We used a machine-learned model to estimate what the named method would give for every value below; these are not calculations or measurements. Some random noise has been added.

For CuPd(110) on Hf-ended SrHfO3(101) (orthorhombic perovskite structure) with F impurities at 1.1e15 cm⁻² trapped beneath the film (remark: this method failed a lab check: a work of adhesion's change between two substrates), the ML-r2SCAN+rVV10 interfacial work of separation (both surfaces relaxed, impurity retained by the one that binds it more strongly) is about 1.5 J/m².
Density functional theory with ML-r2SCAN+rVV10 puts the relaxed work of separation (cost per unit area of detaching the film, with the impurity on the more favourable face) for CoAl(110) on Co-ended FeSi-type CoSi(111) with 0.71 ML of H where the two meet (remark: this method has passed no lab check, and failed one on pairs that react) at 1.42 J/m2.
Estimated relaxed work of adhesion for a layer of In(101) on a substrate of rock salt-type ZrC(001) with F at 11.8 atoms per nm² sandwiched between them (remark: not checked against measurements) (ML-r2SCAN): 1.2 J/m2.
ML-r2SCAN predicts the relaxed work of separation (cost per unit area of detaching the film, with the impurity on the more favourable face) for an interface holding 9.7 atoms/nm² of C between Pb(001) and MnP-type NiSi(111) (remark: not checked against measurements) to be about 0.67 J/m2.
The ML-r2SCAN functional places the relaxed separation energy per unit area for the Au(111)/NaF(001) (rock salt structure) stack with 2.9 atoms/nm² of O between the layers (remark: not checked against measurements) at 0.1 J/m².
With ML-r2SCAN+rVV10, the relaxed interfacial work of separation for polar orthorhombic hafnia-type HfO2(110) covered first with B at 2.7 atoms per nm² and then with Bi(0001) (remark: this method failed a lab check: a work of adhesion's change between two substrates) is 0.55 J/m2.
ML-r2SCAN relaxed interfacial work of separation for rutile-type MgF2(100) covered first with Cl impurities at 6.0e14 cm⁻² and then with Ag(001) (remark: not checked against measurements): 0.05 J/m².
For Pt(001)/lithium niobate-type LiTaO3(10-10) with Cl at a dose of 9.2e14 cm^-2 between film and substrate (remark: not checked against measurements), the work of separation after relaxation at the ML-r2SCAN level of theory is 0.1 J/m2.
What does ML-r2SCAN give for the relaxed interfacial work of separation of the interface between Cr(110) and rock salt-type TaC(110) containing O impurities at 2.4e14 cm⁻² (remark: not checked against measurements)? about 4.3 J/m2.
The predicted relaxed separation work (lower of the values for leaving the impurity on the film or on the substrate) for Nb(110) deposited over P at an areal density of 8.0 nm^-2 on HfO2(-111) (baddeleyite structure) (remark: not checked against measurements), using ML-r2SCAN, is 0.5 J/m2.
